Source of all values: a machine-learned model estimating the named method's output, not calculations or measurements. Some random noise has been added.

The estimated HSE06 pairing energy (isolated neutral defects minus neutral pair, positive if bound) for a single Na interstitial and substitutional H on the Te site on neighbouring sites in zinc-blende ZnTe is 1.3 eV.
For one Au atom in place of a host Ge atom with one Fe atom in place of a host Ge atom as its nearest neighbour in Ge, the estimated HSE06 pair binding energy (neutral charge states, negative if unbound) is 0.22 eV.
The relaxed work of separation for Ru(0001) on La2SiO5(-101) (X1 oxyorthosilicate structure) with 12.4 S atoms per square nanometre trapped beneath the film (remark: not checked against measurements), according to estimated r2SCAN, is 0.27 J/m2.
Result for the Ru(0001)/rock salt-type MgO(110) interface with S impurities at 6.4e14 cm⁻² (remark: not checked against measurements), estimated r2SCAN level, work of separation (relaxed separated slabs minus the joined interface, per unit area, with the impurity on its preferred side): 0.4 J/m².
Applied to an overlayer of Al(001) on Mo2C(110) (ζ-Fe2N structure) with 8.4e14 atoms/cm² of Mg at the buried interface (remark: not checked against measurements), estimated r2SCAN gives the relaxed interfacial work of separation as 2.0 J/m².
The estimated HSE06 number for the defect-pair binding energy of SiGe (F-43m) with O at an interstitial site sitting right next to the N_Si substitutional defect (remark: all defects neutral) is 1.6 eV.
With estimated r2SCAN, the segregation energy (minimum dopant energy over interface sites minus its energy within the semiconductor) for Cu at an interstitial site at the interface between ScSi and Si(111) (remark: an idealized interface) is about -1.0 eV.
Modelling diamond with the Nb interstitial sitting right next to Sn on a host lattice site with estimated HSE06, one finds that the pair binding energy (energy of the isolated neutral defects minus that of the neutral pair) is 1.6 eV.
At the estimated HSE06 level, the sequential binding energy (energy with which the preformed neutral cluster holds one further neutral interstitial) for the complex formed when the Ag_i defect joins a complex of one vacancy and four Be on adjoining lattice sites in Si is 2.90 eV.
Going by estimated HSE06, the pairwise binding energy for In on the Ge sublattice and a substitutional Mg atom side by side in Ge (Fd-3m) (remark: all defects neutral) should be 0.7 eV.
The table lists the estimated r2SCAN segregation energy per dopant atom for Cl at an interstitial site at the interface that Ge(111) forms with Ta2C (relaxed from COD 8101059) (remark: an idealized interface) as -1.56 eV.
Estimated HSE06 predicts the interstitial binding energy (relative to the existing neutral cluster and a distant neutral interstitial, positive if bound) for an extra Fe atom between lattice sites attached to a vacancy whose nearest neighbours include four Ge in Si to be about 3.8 eV.
The binding energy (energy released when two neutral defects form a neutral pair) that estimated HSE06 assigns to the nearest-neighbour pair of one Br atom in place of a host Ge atom and a single Ga atom replacing Si in SiGe is 1.9 eV.
For a complex of F occupying one O site and a single Hf atom replacing Ge at nearest-neighbour separation in rutile GeO2, estimated HSE06 gives the binding energy (energy released when two neutral defects form a neutral pair) as about 0.7 eV.
For reference, the estimated r2SCAN+rVV10 relaxed separation energy per unit area for the Pd(001)/SnO2(101) (rutile structure) interface with 1.0e15 atoms/cm² of O (remark: this method failed a lab check: a work of adhesion's change between two substrates) is 1.5 J/m2.
